Estimates, from a fitted model

# ML-estimated bandgap [eV]; ML-estimated enthalpy of formation ΔH_f [eV/at.]
NdTbCaO₄: 5.04 -3.64
In₀.₈₉₅₂Gd₀.₀₇₇₈Te: 0.60 -0.49
Tb₂Tl₂Sb₂Se₉: 0.95 -0.86
CuBr₁.₉₄Cl₀.₀₆: 1.57 -0.48
SnTe3P: 0.79 -0.12
BiOCl₀.₅₆Br₀.₄₄: 2.93 -1.31
Cs2AgBi0.7Sb0.3Cl6: 2.69 -1.50
Zr₂Bi₂S₂O₅: 1.86 -2.22
Sc₂Te₀.₃₅S₂.₆₅: 1.65 -2.08
RbCa₀.₉₈Fe₀.₀₂F₃ (Pm3̄m): 8.05 -3.69
Ba₂As₁.₆₂Bi₀.₃₈Se₅: 1.29 -1.15
Na2Nb4S4O19: 3.46 -2.13
Tb₂BaS₄: 2.77 -2.43
Sr₃Sn₀.₈₇Bi₂.₁₃Se₈: 0.75 -1.13
Gd₀.₉₄Ho₀.₀₆VO₄: 3.76 -3.16
Fe3Gd(SO)3: 0.84 -1.60